Machine-learning estimates, not calculations

Calculations on YSi2 (10-10) [P6/mmm] with an AuSn (10-11) [P6_3/mmc] overlayer with ML-predicted r²SCAN+rVV10 yield a work of separation (WoS) of 1.75 J/m².
With ML-predicted r²SCAN+rVV10, we obtain for Ir3Si (101) [I4/mcm] with a TbHg (110) [Pm-3m] overlayer a work of separation (WoS) of 3.71 J/m².
Calculations on NaH (100) [Fm-3m] with an AuI (001) [P4_2/ncm] overlayer with ML-predicted r²SCAN+rVV10 yield a work of separation (WoS) of 0.18 J/m².
With ML-predicted r²SCAN+rVV10, we obtain for TiGe2 (010) [Fddd] with a Sn (100) [I4_1/amd] overlayer a work of separation (WoS) of 1.29 J/m².